Estimates for ideal, clean interfaces

estimated r2SCAN+rVV10 predicts that orthorhombic Ag3Sn(100)/cubic SrHg(110) has a separation work of 1.52 J/m2.
estimated r2SCAN+rVV10 gives Pnma ZrPtGe(001) on P4/mmm CoPt(100) a separation work of 3.97 J/m2.